Surrogate-model predictions

## P4mm PbTiO3(210) on F-43m CuI(110)
estimated r²SCAN+rVV10 results
ideal work of separation: 0.53 J m-2

## Mg(0001) on CaMoO4(112) (scheelite structure)
estimated r²SCAN+rVV10 results
remark: this method failed a lab check: a work of adhesion's change between two substrates
ideal work of separation: 0.79 J m-2

## MAX-phase V<sub>2</sub>GaC(10-10) on cubic SrMg(110)
estimated r²SCAN+rVV10 results
ideal work of separation: 1.45 J m-2

## tetragonal VNi<sub>3</sub>(001) on cubic SnTe(100)
estimated r²SCAN+rVV10 results
remark: this method failed a lab check: work of separation
ideal work of separation: 2.39 J m-2

## fcc Ni(100) on rhombohedral CaPtF<sub>6</sub>(01-12)
estimated r²SCAN+rVV10 results
remark: this method failed a lab check: work of separation
ideal work of separation: 1.03 J m-2

## trigonal SiO<sub>2</sub>(10-10) on cubic SrMnO<sub>3</sub>(111)
estimated r²SCAN+rVV10 results
ideal work of separation: 3.11 J m-2

## orthorhombic Sc<sub>2</sub>Te<sub>3</sub>(001) on monoclinic BaBiO<sub>3</sub>(10-1)
estimated r²SCAN+rVV10 results
ideal work of separation: 1.25 J m-2

## Sb(0001)/TiC(110) (rock salt structure) interface
estimated r²SCAN+rVV10 results
remark: this method has passed no lab check, and failed one on pairs that react
ideal work of separation: 1.64 J m-2

## cubic LaSn<sub>3</sub>(100) on rutile IrO<sub>2</sub>(110)
estimated r²SCAN+rVV10 results
ideal work of separation: 3.22 J m-2

## hexagonal LaZn<sub>5</sub>(0001) on fcc Rh(110)
estimated r²SCAN+rVV10 results
ideal work of separation: 4.15 J m-2

## bcc Ta(100) on rhombohedral MgCN<sub>2</sub>(01-12)
estimated r²SCAN+rVV10 results
remark: this method failed a lab check: work of separation
ideal work of separation: 1.7 J m-2

## loellingite FeAs<sub>2</sub>(010) on cubic AlAs(110)
estimated r²SCAN+rVV10 results
ideal work of separation: 0.82 J m-2

## cubic Mg<sub>2</sub>Sn(110) on trigonal CaZn<sub>2</sub>As<sub>2</sub>(10-11)
estimated r²SCAN+rVV10 results
ideal work of separation: 0.61 J m-2

## cubic TaIr<sub>3</sub>(100) on monoclinic Sc<sub>2</sub>Si<sub>2</sub>O<sub>7</sub>(110)
estimated r²SCAN+rVV10 results
remark: this method failed a lab check: work of separation
ideal work of separation: 1.84 J m-2

## hexagonal LaZn<sub>5</sub>(10-10) on SiO<sub>2</sub>(100) [P4<sub>1</sub>2<sub>1</sub>2]
estimated r²SCAN+rVV10 results
remark: this method failed a lab check: work of separation
ideal work of separation: 2.86 J m-2

## orthorhombic BaMgF<sub>4</sub>(010) on rhombohedral Ba<sub>2</sub>BiSbO<sub>6</sub>(11-20)
estimated r²SCAN+rVV10 results
ideal work of separation: 0.77 J m-2

## orthorhombic ZrTe<sub>5</sub>(010) on hexagonal TaSi<sub>2</sub>(10-11)
estimated r²SCAN+rVV10 results
ideal work of separation: 0.96 J m-2

## rock-salt HgPo(100) on orthorhombic FeAl<sub>3</sub>Si<sub>2</sub>(001)
estimated r²SCAN+rVV10 results
ideal work of separation: 1.69 J m-2

## tetragonal CuAl<sub>2</sub>(101) on tetragonal W<sub>5</sub>Si<sub>3</sub>(100)
estimated r²SCAN+rVV10 results
ideal work of separation: 3.19 J m-2

## palmierite-type Ba<sub>3</sub>P<sub>2</sub>O<sub>8</sub>(0001) on monoclinic Nb<sub>2</sub>O<sub>5</sub>(100)
estimated r²SCAN+rVV10 results
ideal work of separation: 0.42 J m-2

## Sc(0001)/IrSi(011) (MnP structure) interface
estimated r²SCAN+rVV10 results
remark: this method has passed no lab check, and failed one on pairs that react
ideal work of separation: 4.59 J m-2

## Pnnm PtGe2(110) on I4/mmm Cs2HgO2(101)
estimated r²SCAN+rVV10 results
remark: this method failed a lab check: work of separation
ideal work of separation: 0.34 J m-2

## P63/mmc Ta2GaC(0001) on P63/mcm Zr5Si3(10-10)
estimated r²SCAN+rVV10 results
ideal work of separation: 4.74 J m-2

## α-Pt<sub>2</sub>Si(100) on tetragonal SrMoO<sub>4</sub>(001)
estimated r²SCAN+rVV10 results
remark: this method failed a lab check: work of separation
ideal work of separation: 0.6 J m-2

## fcc Co(111) on tetragonal CaHI(001)
estimated r²SCAN+rVV10 results
remark: this method failed a lab check: work of separation
ideal work of separation: 0.33 J m-2

## CsCl-type NdCd(110) on hexagonal MoN(10-10)
estimated r²SCAN+rVV10 results
ideal work of separation: 2.95 J m-2

## orthorhombic Y<sub>3</sub>TaO<sub>7</sub>(110) on enargite-type Cu<sub>3</sub>PSe<sub>4</sub>(010)
estimated r²SCAN+rVV10 results
ideal work of separation: 0.81 J m-2

## tetragonal Ti<sub>5</sub>Te<sub>4</sub>(110) on cubic ScPt<sub>3</sub>(100)
estimated r²SCAN+rVV10 results
ideal work of separation: 2.33 J m-2

## MAX-phase Ti<sub>2</sub>AlN(0001) on bcc Ta(110)
estimated r²SCAN+rVV10 results
ideal work of separation: 5.23 J m-2

## Ce(001) on LaGaO3(120) (orthorhombic perovskite structure)
estimated r²SCAN+rVV10 results
remark: this method failed a lab check: a work of adhesion's change between two substrates
ideal work of separation: 2.24 J m-2

## orthorhombic Nb<sub>5</sub>B<sub>6</sub>(010) on bcc Li(100)
estimated r²SCAN+rVV10 results
ideal work of separation: 2.15 J m-2

## C2/m Nb2Se(100) on P6322 BaAl2O4(0001)
estimated r²SCAN+rVV10 results
remark: this method failed a lab check: work of separation
ideal work of separation: 1.36 J m-2